# A fitted model's guesses for materials that may not exist (not first-principles results)

Calculations on a neutral I vacancy (V_I) in Cd2GaAg9I10 [Pm] (μ_I at the I-rich limit) with ML-r2SCAN+rVV10 yield a defect formation energy of 2.03 eV. Calculations on a neutral Te vacancy (V_Te) in Sc2Te2S [R-3m] (μ_Te at the Te-rich limit) with ML-r2SCAN+rVV10 yield a defect formation energy of 2.33 eV. With ML-DFT-r2SCAN, we obtain for a neutral Pt vacancy (V_Pt) in BaPtIn [P-62m] (μ_Pt at the Pt-rich limit) a defect formation energy of 1.52 eV. With ML-DFT-r2SCAN, we obtain for a neutral O vacancy (V_O) in Cs2K3PuO6 [C2/m] (μ_O at the O-rich limit) a defect formation energy of 3.39 eV. Calculations on a neutral As vacancy in Bi3AsO7 [P-1] (As-rich) with ML-DFT-r2SCAN yield a defect formation energy of 7.90 eV. Calculations on a neutral Ac vacancy in Li2AcInSe4 [Ama2] (Ac-rich) with ML-r2SCAN+rVV10 yield a defect formation energy of 9.07 eV. With ML-DFT-r2SCAN, we obtain for a neutral N vacancy (V_N) in orthorhombic ammonia borane (μ_N at the N-rich limit) a defect formation energy of 3.87 eV. With ML-DFT-r2SCAN, we obtain for a neutral Ga vacancy (V_Ga) in MnGa2 [I4/mcm] (μ_Ga at the Ga-rich limit) a defect formation energy of 1.27 eV. With ML-DFT-r2SCAN, we obtain for a neutral Mn vacancy (V_Mn) in MnNi [P21/m] (μ_Mn at the Mn-rich limit) a defect formation energy of 1.93 eV. With ML-DFT-r2SCAN, we obtain for a neutral In vacancy (Vac_In) in InV4Sn2B3 [R-3m] (μ_In at the In-rich limit) a defect formation energy of 1.01 eV. With ML-r2SCAN+rVV10, we obtain for a neutral In vacancy in ScInPd2 [R-3m] (In-rich) a defect formation energy of 2.19 eV. With ML-DFT-r2SCAN, we obtain for a neutral Dy vacancy (V_Dy) in MgZn2-type DyRe2 (μ_Dy at the Dy-rich limit) a defect formation energy of 3.87 eV. With ML-DFT-r2SCAN, we obtain for a neutral O vacancy (V_O) in Pb3BiRhIr3O14 [R-3m] (μ_O at the O-rich limit) a defect formation energy of 0.28 eV. Calculations on a neutral La vacancy (V_La) in La2Ir2Fe [Immm] (μ_La at the La-rich limit) with ML-DFT-r2SCAN yield a defect formation energy of 2.73 eV. With ML-DFT-r2SCAN, we obtain for a neutral Mn vacancy (V_Mn) in AlMnAg3 [Cmcm] (μ_Mn at the Mn-rich limit) a defect formation energy of 0.80 eV. With ML-r2SCAN+U, we obtain for a neutral Ga vacancy (V_Ga) in Sr2Ga2O5 [P4/mmm] (μ_Ga at the Ga-rich limit) a defect formation energy of 6.75 eV.